{"compound": "hexagonal Zr4GaPN2", "space_group": "P-6m2, no. 187", "method": "ML-r2SCAN meta-GGA", "estimated band-gap energy [eV]": 0.0}
{"compound": "Ca2Zn3N3I", "space_group": "Cmce", "system": "(001) surface", "method": "ML-r2SCAN meta-GGA", "ionization potential (IP) [eV]": 4.8}
{"compound": "triclinic ordered MnCoSi0.5Ge1.5", "space_group": "P1, no. 1", "system": "paired Ge-on-Si and Si-on-Ge antisites, charge: 0", "method": "ML-r2SCAN meta-GGA", "swap energy ΔE_swap for two nearby atoms [eV]": 0.0}
{"compound": "NiSc2SbO6", "space_group": "I212121", "method": "ML-r²SCAN+U", "hole effective mass [m_e]": 8}
{"compound": "triclinic Rb2Pu2Mg2GeBiS10", "space_group": "P-1, no. 2", "method": "ML-r²SCAN+rVV10", "estimated band-gap energy [eV]": 0.4}
{"compound": "Bi12ZrO20 sillenite", "system": "native O interstitial (O_i)", "method": "ML-HSE06 hybrid DFT", "remark": "further charges may be stable", "charge-state transition level (−1/0) referenced to the VBM [eV]": 1.4}
{"compound": "CaO2H2 (0001) [P-3m1] grown on BP (100) [F-43m]", "method": "ML-r²SCAN+rVV10 with HSE06 band edges", "valence-band edge of CaO2H2 above that of BP [eV]": -0.6}
{"compound": "AlN (11-20) [P63mc] covered by Ag2F (01-11) [P-3m1]", "method": "ML-r²SCAN+rVV10 with HSE06 band edges", "remark": "this method failed a lab check", "φBn [eV]": 3.7}
{"compound": "amorphous GeAsSbTe (atomic ratio Ge:As:Sb:Te = 21:29:17:33)", "method": "ML-r²SCAN+rVV10", "remark": "a learned potential made the glass", "mass per unit volume [g/cc]": 5.5}
{"compound": "Rb2PbTe2", "space_group": "P21/c", "method": "ML-HSE06 hybrid DFT", "estimated band-gap energy [eV]": 1.7}
{"compound": "Sr8NiPd2", "space_group": "C2/m", "method": "ML-r²SCAN+rVV10", "estimated band-gap energy [eV]": 0.0}
{"compound": "cubic Ti3Si", "space_group": "Pm-3m, no. 221", "method": "ML-r2SCAN meta-GGA", "incompressibility [GPa]": 130}